Estimates, from a fitted model

Columns: ML-estimated formation enthalpy [eV/atom]; ML-estimated volume per atom [Å³]; ML-estimated Debye temperature [K]; ML-estimated shear modulus [GPa]
TiSiO4 | -3.20 10.76 727 89
RhSIn | -0.60 17.89 294 53
Zn6DySi3BrO13 | -2.53 13.30 411 41.1
BaNd2IrO6 | -2.79 14.45 340 49.0
Mn2W | 0.00 12.79 400 118
AlIn4S3N3 | -0.59 18.06 311 38.3
ScSbO4 | -2.65 11.54 611 100
CsH3F4 (space group R-3c) | -2.04 14.86 176 5.1
CeB0.13Ni4.87 | -0.31 13.56 374 67
HfAl0.2Zn2.8 | -0.31 16.31 309 56
CoCrO2 | -1.76 10.19 512 75
Ba3N2 | -0.67 27.6 164 13.7
H8N2Se4W | -0.26 14.82 189 7.4
BaYb2Sn4Pd | -0.81 27.1 190 26.0
Nd6Rh3Te14 | -1.18 27.9 206 28.9
CSF3 (space group P21/c) | -1.31 15.17 195 4.69
Na4Fe2PbO7 | -1.68 11.70 440 53
Sr6Tm2Ti4P4O23 | -3.29 12.96 456 58
Li2PdF4 | -2.51 11.49 384 27.0
Cd3Se2I2 | -0.69 31.6 138 10.4
Ag0.92Co2.07S4 | -0.43 16.21 301 33.3
GaNbO2 | -2.10 13.11 392 60
Cs2OsBr2Cl8 | -1.09 31.4 112 4.35
Cs2NaGdI6 | -1.70 45.6 114 6.5
KHgSBr | -1.00 30.1 133 8.3
Y2PrCoO6 | -3.21 12.66 456 74
Ba4CaO5 (space group I4/m) | -2.94 19.62 312 40.0
Cd3N2 | 0.25 15.48 279 41.5
K2SeO3 | -1.67 18.59 257 13.2
V2As | -0.52 14.05 433 78
Fe5Ru6Pd | 0.04 13.15 444 118
Nb0.3Pt3.7 | -0.14 15.26 240 73